(011)-oriented C6H8N4O surface in No. 15 by ML-r2SCAN+rVV10 → surface energy per unit area 0.2 J/m²
BaZn2Ga2 in No. 139 by ML-r2SCAN meta-GGA → predicted energy gap 0.0 eV
K(OH)2·H2O in No. 1 by ML-r2SCAN meta-GGA → K0 27 GPa
amorphous SiO2/HfO2 with an oxide layer of 75% Gd and 25% V by ML-r2SCAN meta-GGA (remark: a learned potential made the glass; this method failed a lab check; the HfO2 is largely crystalline) → change in threshold voltage -0.34 V